Q: What does ML-r2SCAN+U shifted to the HSE06 gap give for CuMgGeVO6 in P-1?
A: The onset of direct absorption at 10 per μm is 2.50 eV.

Q: What does ML-r2SCAN shifted to the HSE06 gap give for ZnGa$_{2}$P$_{2}$O$_{7}$ in No. 155?
A: The onset of direct absorption at 10 per μm is 5.93 eV.

Q: What does ML-r2SCAN shifted to the HSE06 gap give for Sr$_{8}$Fe$_{7}$F$_{30}$ in No. 189?
A: The onset of direct absorption at 10 per μm is 6.89 eV.

Task: estimate the ML-r2SCAN shifted to the HSE06 gap result for MgZnSe2 in P3m1.
Answer: onset of direct absorption at 10 per μm 3.93 eV

Q: What does ML-r2SCAN shifted to the HSE06 gap give for CeTh$_{3}$O$_{8}$ in No. 166?
A: The onset of direct absorption at 10 per μm is 4.03 eV.

Q: What does ML-r2SCAN+rVV10 shifted to the HSE06 gap give for K$_{3}$Sr$_{2}$Cl$_{8}$ in No. 2?
A: The onset of direct absorption at 10 per μm is 3.58 eV.

Task: estimate the ML-r2SCAN+rVV10 shifted to the HSE06 gap result for Ge$_{20}$H$_{12}$Cl$_{2}$O$_{8}$ in No. 2.
Answer: onset of direct absorption at 10 per μm 2.39 eV

Task: estimate the ML-r2SCAN+U shifted to the HSE06 gap result for Ra$_{2}$Cr$_{2}$Ti$_{4}$O$_{13}$ in No. 12.
Answer: onset of direct absorption at 10 per μm 4.57 eV

Q: What does ML-r2SCAN+rVV10 shifted to the HSE06 gap give for Fr$_{2}$TlSbBr$_{6}$ in No. 225?
A: The onset of direct absorption at 10 per μm is 2.31 eV.

Q: What does ML-r2SCAN shifted to the HSE06 gap give for LiPbF5 in C2/c?
A: The onset of direct absorption at 10 per μm is 5.78 eV.

Task: estimate the ML-r2SCAN shifted to the HSE06 gap result for NaRa$_{4}$As$_{3}$O$_{12}$ in No. 229.
Answer: onset of direct absorption at 10 per μm 5.77 eV

Task: estimate the ML-r2SCAN shifted to the HSE06 gap result for Ra$_{5}$Sr$_{3}$Ca$_{2}$Ge$_{5}$ in No. 97.
Answer: onset of direct absorption at 10 per μm 1.23 eV

Task: estimate the ML-r2SCAN+rVV10 shifted to the HSE06 gap result for BeIn$_{2}$S$_{4}$ in No. 121.
Answer: onset of direct absorption at 10 per μm 3.79 eV

Q: What does ML-r2SCAN shifted to the HSE06 gap give for CaMgBe2F8 in C2/m?
A: The onset of direct absorption at 10 per μm is 10.56 eV.

Q: What does ML-r2SCAN shifted to the HSE06 gap give for LaAs$_{3}$O$_{9}$ in No. 20?
A: The onset of direct absorption at 10 per μm is 6.32 eV.

Q: What does ML-r2SCAN+rVV10 shifted to the HSE06 gap give for Sr2InAsO5 in Cmc21?
A: The onset of direct absorption at 10 per μm is 4.33 eV.